Output of a DFT surrogate.

With ML-DFT (r2SCAN), we obtain for hexagonal BBiPbZr<sub>6</sub> (P-62m) a predicted bandgap energy of 0.0 eV.
Calculations on hexagonal Cd<sub>2</sub>InPd (P6<sub>3</sub>/mmc) with ML-DFT (r2SCAN) yield a predicted bandgap energy of 0.0 eV.
With ML-r²SCAN+rVV10, we obtain for RbLiNpS3 (P-1) a predicted bandgap energy of 1.2 eV.
Calculations on monoclinic CsHf<sub>5</sub>Sc<sub>9</sub>Te<sub>24</sub> (P2/m) with ML-r²SCAN+rVV10 yield a predicted bandgap energy of 0.4 eV.
With ML-DFT (r2SCAN), we obtain for orthorhombic BaSi<sub>2</sub>Zn<sub>2</sub> (Imma) a predicted bandgap energy of 0.0 eV.
Calculations on tetragonal BiHf<sub>4</sub>Ni<sub>3</sub>Pd<sub>9</sub>Ti (P4/nmm) with ML-DFT (r2SCAN) yield a predicted bandgap energy of 0.0 eV.
With ML-DFT (r2SCAN), we obtain for MoFe3H4 (P63/mmc) a predicted bandgap energy of 0.0 eV.
With ML-DFT (r2SCAN), we obtain for Al3Cr4TiO12 (R-3) a predicted bandgap energy of 0.7 eV.
With ML-DFT (r2SCAN), we obtain for Zn2P2S7 (C2) a predicted bandgap energy of 2.6 eV.
With ML-DFT (r2SCAN), we obtain for tetragonal Cd<sub>2</sub>F<sub>8</sub>K<sub>8</sub>SSe (P4/mnc) a predicted bandgap energy of 1.7 eV.
With ML-DFT (r2SCAN), we obtain for rhombohedral C<sub>4</sub>Co<sub>7</sub>Zn<sub>3</sub> (R-3m) a predicted bandgap energy of 0.0 eV.
Calculations on orthorhombic B<sub>2</sub>Pt<sub>4</sub>Zn<sub>3</sub> (Pnnm) with ML-DFT (r2SCAN) yield a predicted bandgap energy of 0.0 eV.
Calculations on Fr2TlSn2Br7 (I4/mmm) with ML-r²SCAN+rVV10 yield a predicted bandgap energy of 1.2 eV.
Calculations on orthorhombic Se<sub>2</sub>ThY<sub>4</sub> (Cmcm) with ML-r²SCAN+rVV10 yield a predicted bandgap energy of 0.0 eV.
Calculations on orthorhombic B<sub>6</sub>TaTi<sub>4</sub> (Amm2) with ML-DFT (r2SCAN) yield a predicted bandgap energy of 0.0 eV.
With ML-DFT (r2SCAN), we obtain for Zr3GaC2 (P63/mmc) a predicted bandgap energy of 0.0 eV.